Machine-learned estimates follow: all values approximate what the named method would give, and none is a calculation or measurement. Some random noise has been added.

The work of separation (relaxed separated slabs minus the joined interface, per unit area, with the impurity on its preferred side) that estimated r2SCAN+rVV10 assigns to Ag(111) bonded to β-YF3-type YF3(001) with 3.4 S atoms per square nanometre in between (remark: this method failed a lab check: a work of adhesion's change between two substrates) is about 0.61 J m⁻².
Based on estimated r2SCAN+rVV10, the relaxed separation work (lower of the values for leaving the impurity on the film or on the substrate) for RuAl(110) bonded to rutile-type IrO2(110) with 1.7 atoms of S per square nanometre in between (remark: this method has passed no lab check, and failed one on pairs that react) is estimated at 2.4 J m⁻².
The short answer is that the estimated r2SCAN+rVV10 work of separation after relaxation for an overlayer of Ir(111) on rhombohedral MoB2-type MoB2(10-14) with Al at a coverage of 2/3 ML at the buried interface (remark: this method has passed no lab check, and failed one on pairs that react) is about 3.2 J m⁻².
The estimated r2SCAN prediction for the relaxed interfacial work of separation of a film of NiAl(110) on FeB-type ZrSi(111) with 1.3e15 S atoms per square centimetre at the interface (remark: not checked against measurements) is 1.7 J m⁻².
Result for the Sb(0001)/Sr-terminated cubic perovskite-type SrMoO3(001) interface after the addition of 1.71 ML of B (remark: this method has passed no lab check, and failed one on pairs that react), estimated r2SCAN+rVV10 level, interfacial work of separation (both surfaces relaxed, impurity retained by the one that binds it more strongly): 0.73 J m⁻².
At the estimated r2SCAN level, the relaxed work of separation for the TiN(001)-on-FeSi-type CoSi(001) interface carrying O at 13.1 atoms per nm² (remark: not checked against measurements) is 1.9 J m⁻².
